A fitted model's guesses for real and hypothetical materials (not simulated directly).

| crystal | method | remark | formation energy per atom (E_form) [eV atom⁻¹] |
|---|---|---|---|
| amorphous Si57Fe37Pb6 oxynitride with 95% N | ML-r2SCAN+rVV10 | a learned potential made the glass | -0.89 |
| amorphous Ge66In22Ga12 oxide | ML-r2SCAN+rVV10 | a learned potential made the glass | -1.76 |
| a-Te-Ge-Se-Sb (28 at.% Ge, 15 at.% Se and 3 at.% Sb, balance Te) | ML-r2SCAN+rVV10 | a learned potential made the glass | 0.01 |
| amorphous C54Si41H5 at 2.788 g/cm³ | ML-r2SCAN+rVV10 | a learned potential made the glass | 0.23 |
| amorphous Hf54B36Zr10 oxynitride with 22% N | ML-r2SCAN+rVV10 | a learned potential made the glass | -2.88 |
| a-Zr-N-Ir (40 at.% N and 12 at.% Ir, balance Zr) | ML-r2SCAN | a learned potential made the glass | -1.35 |
| amorphous Sb18Ge9Se73 | ML-r2SCAN+rVV10 | a learned potential made the glass | -0.10 |
| amorphous Ga44Si31Zn25 oxide | ML-r2SCAN+rVV10 | a learned potential made the glass | -2.25 |
| Cu-Mg amorphous alloy (37 at.% Mg, balance Cu) | ML-r2SCAN | a learned potential made the glass | -0.03 |
| amorphous tantalum aluminum zirconium oxide (Al/(Ta+Al+Zr) = 0.25, Zr/(Ta+Al+Zr) = 0.06) | ML-r2SCAN+rVV10 | a learned potential made the glass | -3.09 |
| a-HfPbGeON (17.7 at.% Hf, 11.4 at.% Pb, 10.2 at.% Ge, 48 at.% O and 12.8 at.% N) | ML-r2SCAN+rVV10 | a learned potential made the glass | -2.34 |
| Zr-Ti-Cu amorphous alloy (21 at.% Ti and 16 at.% Cu, balance Zr) | ML-r2SCAN | a learned potential made the glass | 0.08 |
| amorphous tin lanthanum oxide (Sn0.8La0.2O1.9) | ML-r2SCAN+rVV10 | a learned potential made the glass | -2.12 |
| a-B0.279C0.324N0.397:H (32 at.% H, mass density 2.721 g cm⁻³) | ML-r2SCAN+rVV10 | a learned potential made the glass | -0.21 |
| amorphous tantalum hafnium lanthanum oxide (Hf/(Ta+Hf+La) = 0.29, La/(Ta+Hf+La) = 0.25) | ML-r2SCAN+rVV10 | a learned potential made the glass | -3.45 |
| a-Si-H-O (12 at.% H and 4 at.% O, balance Si, mass density 2.303 g cm⁻³) | ML-r2SCAN+rVV10 | a learned potential made the glass | 0.07 |
| amorphous niobium boron oxide (Nb0.92B0.08O2.42) | ML-r2SCAN+rVV10 | a learned potential made the glass | -2.80 |
| a-S-Ge-Se (35 at.% Ge and 18 at.% Se, balance S) | ML-r2SCAN+rVV10 | a learned potential made the glass | -0.25 |
| amorphous Ge38Si20As21Te21 | ML-r2SCAN+rVV10 | a learned potential made the glass | 0.10 |
| amorphous aluminum barium lanthanum oxide (Ba/(Al+Ba+La) = 0.2, La/(Al+Ba+La) = 0.18) | ML-r2SCAN+rVV10 | a learned potential made the glass | -3.33 |
| a-AlZrHfON (16.3 at.% Al, 14.7 at.% Zr, 6.8 at.% Hf, 51.6 at.% O and 10.6 at.% N) | ML-r2SCAN+rVV10 | a learned potential made the glass | -3.12 |
| amorphous boron silicon germanium oxide (Si/(B+Si+Ge) = 0.41, Ge/(B+Si+Ge) = 0.09) | ML-r2SCAN+rVV10 | a learned potential made the glass | -2.65 |
| a-Si9N (mass density 2.383 g cm⁻³) | ML-r2SCAN+rVV10 | a learned potential made the glass | 0.10 |
| amorphous Si67Hf20Y13 oxide | ML-r2SCAN+rVV10 | a learned potential made the glass | -3.21 |
| amorphous lanthanum hafnium silicon oxide (Hf/(La+Hf+Si) = 0.22, Si/(La+Hf+Si) = 0.12) | ML-r2SCAN+rVV10 | a learned potential made the glass | -3.68 |
| amorphous Hf61Al26La13 oxide | ML-r2SCAN+rVV10 | a learned potential made the glass | -3.64 |
| amorphous magnesium boron aluminum zinc oxide (B/(Mg+B+Al+Zn) = 0.27, Al/(Mg+B+Al+Zn) = 0.19, Zn/(Mg+B+Al+Zn) = 0.1) | ML-r2SCAN+rVV10 | a learned potential made the glass | -2.77 |
| a-Se-Ge-Te (32 at.% Ge and 28 at.% Te, balance Se) | ML-r2SCAN+rVV10 | a learned potential made the glass | -0.09 |
| a-Ge-Sb-As (31 at.% Sb and 21 at.% As, balance Ge) | ML-r2SCAN+rVV10 | a learned potential made the glass | 0.13 |
| amorphous In65Co20Hf15 oxide | ML-r2SCAN+rVV10 | a learned potential made the glass | -2.14 |
| a-Sb-In-Se (45 at.% In and 10 at.% Se, balance Sb) | ML-r2SCAN+rVV10 | a learned potential made the glass | -0.12 |
| a-Se-As-Ge (22 at.% As and 15 at.% Ge, balance Se) | ML-r2SCAN+rVV10 | a learned potential made the glass | -0.11 |